- hexagonal CaScCBr(10-10) slab (P6_3mc): ML-r2SCAN meta-GGA ionization energy 3.80 eV
- trigonal Bi3LaS6(30-31) slab (P-31c): ML-r2SCAN meta-GGA ionization energy 5.64 eV
- trigonal magnesium tellurite(10-10) slab (P-3c1): ML-r2SCAN meta-GGA ionization energy 6.07 eV
- SeW2O7 (P21/c), (001) surface: ML-r2SCAN meta-GGA ionization energy 7.59 eV
- monoclinic Ti3Ba8K4GeO16F4(001) slab (C2): ML-r2SCAN meta-GGA ionization energy 3.22 eV
- rhombohedral Th3PoSe8(0001) slab (R-3m): ML-r2SCAN meta-GGA ionization energy 6.40 eV
- monoclinic C6ON4(111) slab (P2_1/c): ML-r2SCAN+rVV10 ionization energy 9.03 eV
- Rb4Zr3GeI12 (R-3m), (01-12) surface: ML-r2SCAN+rVV10 ionization energy 4.13 eV
- TiSi2O6 (C2/c), (112) surface: ML-r2SCAN meta-GGA ionization energy 8.04 eV
- Br2Te2O11 (P21/m), (010) surface: ML-r2SCAN+U ionization energy 8.80 eV
- SrNiLaO6 (P312), (11-22) surface: ML-r2SCAN+U ionization energy 5.52 eV
- cubic TiCu4Te4(111) slab (P-43m): ML-r2SCAN meta-GGA ionization energy 4.88 eV
- orthorhombic Ga2In9AlP12(100) slab (Pbam): ML-r2SCAN meta-GGA ionization energy 5.42 eV
- triclinic Al3Sr4As3Se6S2(01-2) slab (P-1): ML-r2SCAN meta-GGA ionization energy 4.72 eV
- monoclinic Be3TeS2(010) slab (Cc): ML-r2SCAN meta-GGA ionization energy 6.09 eV
- monoclinic MgP2(100) slab (P2_1/c): ML-r2SCAN meta-GGA ionization energy 4.25 eV
- monoclinic CuGaTl4Zr2S7(10-1) slab (P2_1): ML-r2SCAN meta-GGA ionization energy 4.61 eV
- MnO (R-3m), (02-21) surface: ML-r2SCAN+rVV10 ionization energy 3.87 eV
- orthorhombic ZnGdKTe3(001) slab (Cmcm): ML-r2SCAN+U ionization energy 5.14 eV
- SnCa2S3 (C2/m), (100) surface: ML-r2SCAN+rVV10 ionization energy 4.50 eV
- Cs3Sr2F7 (I4/mmm), (001) surface: ML-r2SCAN meta-GGA ionization energy 6.47 eV
- tetragonal ordered Cd0.8Zn0.2Se(100) slab (I-4): ML-r2SCAN+rVV10 ionization energy 5.93 eV
- tetragonal Zn3TeS2(116) slab (I-4m2): ML-r2SCAN meta-GGA ionization energy 5.85 eV
- trigonal TiMgP2O6(11-20) slab (P3m1): ML-r2SCAN meta-GGA ionization energy 4.78 eV
- rhombohedral CrRbTe2(01-15) slab (R-3m): ML-r2SCAN+rVV10 ionization energy 3.71 eV
- UO3 (P21/c), (100) surface: ML-r2SCAN+U ionization energy 7.80 eV
- tetragonal YGdI6(100) slab (P4_2/n): ML-r2SCAN+rVV10 ionization energy 6.77 eV
- monoclinic Zr7Hf2Sn3Li12N18(203) slab (Cm): ML-r2SCAN meta-GGA ionization energy 3.52 eV
- tetragonal bismuth arsenate(100) slab (I4_1md): ML-r2SCAN meta-GGA ionization energy 6.65 eV
- triclinic Ta7ThLa7SiO32(001) slab (P1): ML-r2SCAN meta-GGA ionization energy 6.48 eV
- monoclinic LuYO4(100) slab (P2_1/m): ML-r2SCAN+rVV10 ionization energy 5.84 eV
- orthorhombic BPF6(101) slab (Pmmn): ML-r2SCAN+rVV10 ionization energy 8.31 eV